# Surrogate-model predictions for possibly hypothetical materials

[ML-DFT (r2SCAN)] intermetallic U5Mo (P6mm): resistivity ρ at 300 K = 80 μΩ-cm
[ML-PBEsol + SOC] Re5Al8 (I4/m): resistivity ρ at 300 K = 76 μΩ-cm